Estimates, from a fitted model

# ML-estimated a-axis lattice constant [Å]; ML-estimated average atomic volume [Å³]; ML-estimated melting point [K]
B3H12HgK (R3, no. 146) 8.86 11.71 427
Fe2BAs3S12 (P6_3/m, no. 176) 8.35 21.7 824
sodium europium hydride NaEuH3 (Pm-3m, no. 221) 4.183 13.99 928
Te2PtC2 (P-3m1, no. 164) 5.096 22.3 948
YNi4.17Ga0.83 intermetallic (P6/mmm, no. 191) 4.952 14.11 1575
Cs2Ta3Mn2O10 (I4/mmm) 6.032 14.85 1724
thallium nickel tin telluride Tl2NiSnTe4 (I-42m, no. 121) 8.27 29.6 902
Fe1.4Ti0.6O3 (R-3c) 5.208 10.55 1776
O5CuDy3 (P6_3/mcm, no. 193) 6.074 14.13 2167
LaMgAl intermetallic (P-62m, no. 189) 7.56 26.3 1200
Ba1.58Sr1.42MgNb2O9 (P-3m1, no. 164) 5.407 13.44 2003
Li2Tl0.8Ga0.2Ir (Fm-3m) 6.55 15.37 1114
Na5Ni16Rh10 intermetallic (P6_3/m, no. 176) 5.524 13.86 1434
niobium chromium lead oxide NbCrPbO6 (P4_2nm, no. 102) 5.245 13.47 1396
Gd2Al6B4Rh (R-3m, no. 166) 5.717 14.49 1738
BaYbCoCuO5 (P4mm, no. 99) 3.798 12.62 1646